# Neural-network predictions for possibly hypothetical materials (not calculations)

crystal & functional & remark & result \\
\hline
β-Al0.75In0.5Ga0.75O3/β-Al0.25Ga1.75O3 on β-Al0.75In0.25GaO3(001) & an ML model of a dielectric-dependent hybrid + spin-orbit coupling & this method failed a lab check & hole barrier from the first layer into the second 0.11 eV \\
O solute in Co at 600 K & ML-r2SCAN & - & free energy of segregation to grain boundaries -1.03 eV \\